Estimates, from a fitted model

Each compound, then its ML-estimated optical dielectric constant
Sb<sub>2</sub>BrF<sub>11</sub>: 2.18
Rb<sub>5</sub>Dy<sub>4</sub>Cl<sub>17</sub>: 2.72
Al<sub>2</sub>Fe<sub>2</sub>S<sub>5</sub>: 6.9
GaH<sub>10</sub>CN<sub>3</sub>: 2.46
K2PtO2: 4.12
La<sub>2</sub>Si<sub>4</sub>CN<sub>6</sub>: 5.4
CrAsSe<sub>4</sub> [No. 10]: 11.7
Ca<sub>2</sub>Ga<sub>4</sub>FeGe<sub>2</sub>P<sub>9</sub>: 11.1
aluminum monoselenide [No. 187]: 6.3
Cd0.96Zn0.04O: 5.2
CoP<sub>2</sub>Se<sub>5</sub>: 8.5
Ga2Ir2O7: 8.6
AlVS<sub>5</sub>: 6.6
O<sub>0.8</sub>N<sub>0.2</sub>: 2.39
Rb<sub>2</sub>Co<sub>3</sub>O<sub>4</sub>: 3.58
K<sub>2</sub>Zn<sub>2</sub>Se<sub>3</sub>O<sub>12</sub>: 2.79
NaDySi<sub>2</sub>O<sub>6</sub>: 2.75
CI<sub>3</sub>: 5.2
Zr<sub>0.81</sub>Y<sub>0.19</sub>O<sub>1.971</sub>: 4.57
LiNbSiO<sub>5</sub>: 3.68
SiZr2S6 [R3]: 6.9
TiCdFe2O6: 5.5
Al<sub>0.41</sub>Cd<sub>0.018</sub>In<sub>0.012</sub>B<sub>0.56</sub>N: 4.13
Co<sub>0.16</sub>Mn<sub>0.84</sub>Cr<sub>2</sub>O<sub>4</sub>: 4.70